ML-HSE06 hybrid DFT predicts that Hg2TeO5 (C2/c) has a predicted electronic band gap of 1.55 eV.